# Properties predicted by machine learning for materials that may not exist

We ran ML-r2SCAN+rVV10 on melt-quenched amorphous SiB1.258C0.968 (density 2.455 g/cm³) (remark: a learned potential made the glass) and found that its elastic modulus is 223 GPa. We ran ML-DFT (r2SCAN) on amorphous nickel-niobium-boron (69 at.% Ni, 10 at.% Nb and 21 at.% B) (remark: a learned potential made the glass; the modulus is about 15% above a fully relaxed glass's) and found that its elastic modulus is 148 GPa. When amorphous Hf40La38Ga22 oxide is calculated with ML-r2SCAN+rVV10 (remark: a learned potential made the glass), the elastic modulus is 105 GPa. We ran ML-r2SCAN+rVV10 on amorphous Mg75La25 oxide (remark: a learned potential made the glass) and found that its elastic modulus is 104 GPa. When melt-quenched amorphous hafnium-tellurium (21 at.% Hf and 79 at.% Te) is calculated with ML-r2SCAN+rVV10 (remark: a learned potential made the glass), the elastic modulus is 25.2 GPa. We ran ML-r2SCAN+rVV10 on melt-quenched amorphous Ba-doped SiO2 (20 cation % Ba) (remark: a learned potential made the glass) and found that its elastic modulus is 56 GPa. We ran ML-DFT (r2SCAN) on amorphous Fe26Co31B43 (remark: a learned potential made the glass; the modulus is about 15% above a fully relaxed glass's) and found that its elastic modulus is 228 GPa. We ran ML-r2SCAN+rVV10 on amorphous Mg59Si22B19 oxide (remark: a learned potential made the glass) and found that its elastic modulus is 99 GPa. When amorphous In51Sn32Si17 oxide is calculated with ML-r2SCAN+rVV10 (remark: a learned potential made the glass), the elastic modulus is 105 GPa. When melt-quenched amorphous Zn32Si16.5O24.7N26.8 is calculated with ML-r2SCAN+rVV10 (remark: a learned potential made the glass), the elastic modulus is 122 GPa. When amorphous Zr43Si29Hf28 oxide is calculated with ML-r2SCAN+rVV10 (remark: a learned potential made the glass), the elastic modulus is 113 GPa. We ran ML-r2SCAN+rVV10 on melt-quenched amorphous Sn-Zn-Ge-In-O (cation ratio Sn:Zn:Ge:In = 48:41:6:5) (remark: a learned potential made the glass) and found that its elastic modulus is 114 GPa. When melt-quenched amorphous Al-Hf-La-Y-O (cation ratio Al:Hf:La:Y = 38:30:16:16) is calculated with ML-r2SCAN+rVV10 (remark: a learned potential made the glass), the elastic modulus is 123 GPa. We ran ML-DFT (r2SCAN) on amorphous cobalt-nickel-lanthanum-boron (70 at.% Co, 15 at.% Ni, 10 at.% La and 5 at.% B) (remark: a learned potential made the glass; the modulus is about 15% above a fully relaxed glass's) and found that its elastic modulus is 106 GPa. We ran ML-r2SCAN+rVV10 on melt-quenched amorphous Sn/Ga-doped Al2O3 (11 cation % Sn and 4 cation % Ga) (remark: a learned potential made the glass) and found that its elastic modulus is 162 GPa. When melt-quenched amorphous silver-titanium-tellurium (41 at.% Ag, 33 at.% Ti and 26 at.% Te) is calculated with ML-r2SCAN+rVV10 (remark: a learned potential made the glass), the elastic modulus is 55 GPa. When melt-quenched amorphous Sn-Al-Zn-Hf-O (cation ratio Sn:Al:Zn:Hf = 50:35:8:7) is calculated with ML-r2SCAN+rVV10 (remark: a learned potential made the glass), the elastic modulus is 142 GPa. When melt-quenched amorphous In-Zn-Sn-W-O (cation ratio In:Zn:Sn:W = 39:29:16:16) is calculated with ML-r2SCAN+rVV10 (remark: a learned potential made the glass), the elastic modulus is 95 GPa. We ran ML-r2SCAN+rVV10 on melt-quenched amorphous indium-germanium-selenium-sulfur (7 at.% In, 24 at.% Ge, 33 at.% Se and 36 at.% S) (remark: a learned potential made the glass) and found that its elastic modulus is 17.5 GPa. We ran ML-r2SCAN+rVV10 on melt-quenched amorphous Ta-Lu-Si-O (cation ratio Ta:Lu:Si = 65:20:15) (remark: a learned potential made the glass) and found that its elastic modulus is 88 GPa. When melt-quenched amorphous iron-boron-phosphorus (56 at.% Fe, 38 at.% B and 6 at.% P) is calculated with ML-DFT (r2SCAN) (remark: a learned potential made the glass; the modulus is about 15% above a fully relaxed glass's), the elastic modulus is 217 GPa. We ran ML-r2SCAN+rVV10 on amorphous Al43Si27Sr20B10 oxide (remark: a learned potential made the glass) and found that its elastic modulus is 74 GPa. We ran ML-r2SCAN+rVV10 on amorphous Al51Si28Li21 oxide (remark: a learned potential made the glass) and found that its elastic modulus is 100 GPa. When amorphous Al56Y44 oxide is calculated with ML-r2SCAN+rVV10 (remark: a learned potential made the glass), the elastic modulus is 123 GPa.